Surrogate-model predictions for materials that may not exist (not first-principles results).

When Na2SiSe3 [Cmc21] is calculated with ML-r2SCAN+rVV10, the mean electron mass is 0.66 m_e.

When dicalcium pyrophosphate(010) surface [C2/m] (from the bulk band edges) is calculated with ML-r2SCAN meta-GGA, the ionization energy is 5.69 eV.